Estimates, from a fitted model

Table. ML-estimated work function [eV].
RuC is 4.93
ZrS0.24Se1.76 is 5.31
Pt0.75Pd0.25 is 5.59
Ca5P3 is 2.69
CeZnIn3Pt is 4.02
CoAgAs is 4.56
Be1.08Ge0.92N2 is 5.38
Cd7CuO8 is 4.91
BaZn is 2.46
Lu0.48Tb0.52VO4 is 5.19
Cr3O4 is 4.79
PrS4V is 4.94
Cd6Te5S is 4.88
GeP2S6 is 5.30
Mg2O is 3.55
Ce0.72Sr0.28O6 is 5.35
K5Zn4Sn5Li4O17N is 4.30
Cs3NbS8 is 4.09
SrPd2N2 (I4/mmm, no. 139) is 3.70
Dy11Hg10 is 3.57
Na3Sn6As7 is 4.15
CrTa2 is 4.31
Na0.85Li0.15NbCl6 (P2_1/c, no. 14) is 5.68
Ga0.3In0.7GeTe is 4.48